These calculated values have been blurred a little, so none is exact.

With exchange and correlation described by approximate HSE06 hybrid DFT, the (+/2+) CTL above the VBM for the lithium-titanium pair (Li(i)–Ti(Hf)) in m-HfO2 is 0.42 eV.
Method: approximate HSE06 hybrid DFT; property: E_bind (positive means attraction) for neutral defects; structure: the oxygen-oxygen pair (O(i)–O(i)) in ferroelectric orthorhombic HfO2; value: 0.0 eV.
Entry for Pb(111)/MoB(110) (α-MoB structure): approximate r2SCAN+rVV10 interfacial work of separation = about 1.39 J/m².
Using approximate r2SCAN meta-GGA, we find that the dopant segregation energy (interface minus Si bulk) for In in place of Si at the interface of GaP on Si(001) (0.84×10¹⁴ per cm²) is -0.83 eV.
The table lists the approximate r2SCAN meta-GGA impurity-vacancy binding energy (positive for attraction) for migration of the Mo(Cu)–V(Cu) pair in Cu (Fm-3m, fcc) as about 0.01 eV.
